Estimates, from a fitted model

Columns: ML-estimated average volume per atom [Å³]; ML-estimated Young's modulus [GPa]; ML-estimated bulk modulus K [gigapascals]
NdAl3Os 18.16 159 115
Co0.98B0.02 11.00 210 187
CrO6Sb2 11.39 228 161
AlCuF6K 12.91 77 52
Na3Ca3AlCrSb6 28.0 42.1 34.3
YZn2Sn2 22.2 74 64
C10H8Br2CuI2O2 (P-1) 15.02 14.1 11.2
FeC6N4ClO 18.35 20.9 22.7
BOBr 21.0 20.4 11.6
NaBaTmGe2O7 14.89 99 79
AgHf2(PO4)3 14.00 119 112
LaCoMo2O8 13.78 91 81
Na3Cu8S6 16.58 56 53
SrV5ZnHg3O16 13.84 88 89
HoPH9Br3O6 13.52 24.6 21.8
RbEu3H7 16.33 45.7 26.9
NiAlH4O2F5 9.25 83 52
SrMnS2O6 14.03 56 46.5
Nd9Sb5O5 24.8 88 74
Pr3ZrS2N3 19.00 137 97
CsAg3Bi6O11 18.17 51 42.2
Y3Sn5 25.9 92 64
H7PbPO3C4N2 (P212121) 10.93 23.7 17.1
Si5Mo 14.31 314 161